{"formula": "Ir₆Ga₃Y₈Pr₂", "sg": "P6₃mc, no. 186", "xc": "ML-DFT (r2SCAN)", "intensity reflection coefficient at 633 nm [%]": 50.6}
{"formula": "In₀.₂₅Al₀.₇₅As/GaAs₀.₆₈₇₅P₀.₃₁₂₅ on a (001) GaAs substrate", "xc": "ML-HSE06 + spin-orbit coupling", "predicted energy gap of In₀.₂₅Al₀.₇₅As [eV]": 1.78}
{"formula": "NaIr(HPO4)2", "sg": "P21212", "xc": "ML-r2SCAN+U", "energy of the next same-spin conduction band above the lowest conduction band [eV]": 0.01}
{"formula": "SnF₄ (tin tetrafluoride)", "sg": "Fdd2, no. 43", "case": "300 K", "xc": "ML-DFT (r2SCAN)", "median velocity of the phonons responsible for heat conduction [km/s]": 2.15}
{"formula": "Mn₂CuSr₄O₉", "sg": "Pmc2₁, no. 26", "xc": "ML-r2SCAN+U shifted to the HSE06 gap", "refractive index n in the crystallographic c direction at λ = 589 nm": 2.24}
{"formula": "Pt₃Pd₂V₄Al₄Y₅", "sg": "P4/mmm, no. 123", "xc": "ML-DFT (r2SCAN)", "opaque-surface solar absorptance α_sol [%]": 45.6}
{"formula": "HgK₆Si₂O₈", "sg": "P1̄, no. 2", "xc": "ML-r2SCAN and HSE06", "integrated intensity of the strongest infrared absorption band [km/mol]": 1466}
{"formula": "KBr (potassium bromide)", "sg": "P6₃mc, no. 186", "xc": "ML-DFT (r2SCAN)", "largest frequency gap in the phonon band structure [1/cm]": 8}